Task: estimate the ML-r2SCAN+rVV10 with HSE06 band edges result for Pb(001) deposited on orthorhombic perovskite-structured SrHfO3(001).
Answer: φBn 2.09 eV

Q: What does ML-r2SCAN+rVV10 with HSE06 band edges give for interstitial Te in MgCoTe2 in Pmc21 (in the growth that favours it most) (remark: further charges may be stable)?
A: The formation energy for EF in the middle of the band gap is 1.44 eV.

Task: estimate the ML-DFT-r2SCAN result for a neutral Al vacancy in PaAl5Ir6 in Pmmn (Al-rich).
Answer: E_form 2.34 eV

Task: estimate the ML-DFT-r2SCAN result for VPaPbO5 in C2/c, monoclinic.
Answer: effective hole mass 3.5 m_e

Task: estimate the ML-DFT-r2SCAN result for the Cr4Rh9(231) surface in I4/m, tetragonal.
Answer: work function 4.52 eV

Q: What does ML-DFT-r2SCAN give for Al5Pt3Mn2 in Cmc21, orthorhombic?
A: The heat of formation is -0.82 eV per atom.

Q: What does ML-r2SCAN and r2SCAN+rVV10 give for Bi4Sc2Sr3 in C2/m, monoclinic?
A: The ε(0) is 18.1.

Q: What does ML-r2SCAN+rVV10 give for In5Lu2Cs6As7P2 in P21/m, monoclinic?
A: The conduction-band effective mass is 0.232 m_e.

Q: What does ML-DFT-HSE06 give for CdSiO3 in Pmma, orthorhombic?
A: The high-frequency dielectric constant ε∞ is 2.95.

Task: estimate the ML-DFT-r2SCAN result for the As3Se(100) surface in Pm-3n, cubic.
Answer: work function 4.62 eV

Task: estimate the ML-r2SCAN+rVV10 result for Ac3MgO2 in I4/mmm.
Answer: heat of formation -1.96 eV per atom

Task: estimate the ML-DFT-HSE06 result for CaTlInF6 in P42nm.
Answer: high-frequency dielectric constant ε∞ 2.31